Properties predicted by machine learning for materials that may not exist (not first-principles results)

Calculations on Al₀.₃₇₅In₀.₆₂₅As/Al₀.₉₃₇₅Ga₀.₀₆₂₅As₀.₅₆₂₅Sb₀.₄₃₇₅, strained to InP (001) with ML-HSE06 with spin–orbit coupling (remark: this method failed a lab check) yield a valence band lineup (In₀.₆₂₅Al₀.₃₇₅As measured from Al₀.₉₃₇₅Ga₀.₀₆₂₅As₀.₅₆₂₅Sb₀.₄₃₇₅) of -0.13 eV.